lanthanum oxytelluride (101)/SrTiN₂ (001) interface, coincidence cell 2 / ML-r2SCAN+rVV10 (remark: this method failed a lab check) / work of separation: 0.88 J/m^2
non-crystalline SiScAlOx (Si:Sc:Al = 84:8:8) / ML-HSE06 hybrid DFT (remark: a learned potential made the glass) / estimated gap with tail states: 5.99 eV
non-crystalline Ge₀.₅Al₀.₃Mg₀.₂Ox / ML-r2SCAN meta-GGA (remark: a learned potential made the glass) / ΔE_form: -2.53 eV atom⁻¹
tetragonal Dy₂Mn₂Sn(001) surface (P4/mbm) / ML-r2SCAN meta-GGA / E_vac − EF: 3.23 eV
A15 W, dilute Mn dopant / ML-r2SCAN meta-GGA / heat of solution with respect to the pure elemental solute: 0.48 eV
Mn2Pd5As (Pbam), neutral Pd vacancy, Pd-rich / ML-DFT (PBEsol) / formation energy: 1.15 eV
orthorhombic SrSbF₅ (Pbcm) / ML-r2SCAN+rVV10 / bulk modulus: 45.7 GPa
Ca in the Al matrix (T = 500 K) / ML-r2SCAN meta-GGA / Gibbs energy of GB segregation: -1.11 eV
silver (001)/calcium zirconate (001) (orthorhombic perovskite structure) interface / ML-r2SCAN+rVV10 (remark: this method failed a lab check) / work of separation: 0.84 J/m^2
non-crystalline Ga₀.₅₁Ta₀.₄₁Mg₀.₀₈Ox / an ML model of a learned potential / density: 5.56 g/cc
tetragonal ZnCdTe₂(112) surface (P-4m2) / ML-r2SCAN+rVV10 / ionization energy: 5.46 eV
cubic tantalum nitride (100) contact to Rb₂P₃ (111) / ML-r2SCAN+rVV10 with HSE06 band edges (remark: this method failed a lab check) / electron injection barrier: 0.70 eV